Machine-learning estimates, not calculations

ML-r2SCAN+rVV10 gives the orthorhombic lanthanum lutetium oxide (100)/orthorhombic lanthanum scandate (100) interface a work per unit area to separate the interface into two free surfaces of 2.84 J/m2. ML-r2SCAN+rVV10 gives the tetragonal Cr5B3(112)/CsCl-type VTc(111) interface a work per unit area to separate the interface into two free surfaces of 5.39 J/m2. ML-r2SCAN+rVV10 predicts that the hexagonal Pt2Ge(10-10)/tetragonal barium molybdate (112) interface (remark: this method failed a lab check: work of separation) has a work per unit area to separate the interface into two free surfaces of 0.68 J/m2. ML-r2SCAN+rVV10 predicts that the rhombohedral RbLuO2(10-14)/monoclinic copper germanium sulfide (010) interface has a work per unit area to separate the interface into two free surfaces of 0.83 J/m2. ML-r2SCAN+rVV10 predicts that the face-centered cubic platinum(110)/trirutile-type magnesium bismuthate (110) interface (remark: this method failed a lab check: work of separation) has a work per unit area to separate the interface into two free surfaces of 2.5 J/m2. ML-r2SCAN+rVV10 gives the rhombohedral RbLuS2(0001)/orthorhombic silver thiophosphate (100) interface a work per unit area to separate the interface into two free surfaces of 0.46 J/m2. ML-r2SCAN+rVV10 gives Cmcm ScGe2(021) on Cmcm ZrGe2(010) a work per unit area to separate the interface into two free surfaces of 2.34 J/m2. ML-r2SCAN+rVV10 gives I4/mcm Zr2Ni(211) on Pnnm RuAs2(010) (remark: this method failed a lab check: work of separation) a work per unit area to separate the interface into two free surfaces of 3.29 J/m2. ML-r2SCAN+rVV10 predicts that P6/mmm YbSi2(11-20) on P-3m1 MgI2(0001) (remark: this method failed a lab check: work of separation) has a work per unit area to separate the interface into two free surfaces of 0.37 J/m2. ML-r2SCAN+rVV10 gives the trigonal magnesium bromide (0001)/NaCl-type sodium iodide (100) interface a work per unit area to separate the interface into two free surfaces of 0.17 J/m2. ML-r2SCAN+rVV10 predicts that Fm-3m ScSe(100) on Pm-3m FeRh(110) has a work per unit area to separate the interface into two free surfaces of 1.77 J/m2. ML-r2SCAN+rVV10 predicts that P42/mnm MoO2(101) on P-6m2 LiPd(0001) has a work per unit area to separate the interface into two free surfaces of 2.75 J/m2.